{"compound": "HfMn/a-HfSiO4, with 7 O/nm² at the interface", "method": "ML-r²SCAN", "remark": "a learned potential made the glass; this method failed a lab check", "Φm,eff [eV]": 4.06}
{"compound": "Mo2O9Pa7", "space_group": "P4/mmm", "method": "ML-r²SCAN", "predicted bandgap [eV]": 0.00}
{"compound": "Bi3Re/a-HfO2", "method": "ML-r²SCAN", "remark": "a learned potential made the glass; this method failed a lab check", "Φm,eff [eV]": 4.34}
{"compound": "Ce3O12Sr4Zr(01-12) slab", "space_group": "R-3c", "method": "ML-r²SCAN", "specific surface energy [J/m^2]": 0.98}
{"compound": "AlCr4", "space_group": "I4/m", "method": "ML-r²SCAN", "remark": "without LO-TO splitting", "highest optical phonon frequency at Γ [cm-1]": 357}
{"compound": "Nb2O19Pd2S4", "space_group": "P-1", "system": "O vacancy migration, ion charge: -2, path: the easiest", "method": "ML-r2SCAN on a learned potential's paths", "diffusion energy barrier [eV]": 0.94}
{"compound": "CO5Sc3(11-21) slab", "space_group": "P-62m", "method": "ML-r²SCAN", "specific surface energy [J/m^2]": 0.97}
{"compound": "monolayer PdS2 on RuO2(110)", "method": "ML-r2SCAN+rVV10", "unrelaxed W_sep [J/m^2]": 0.50}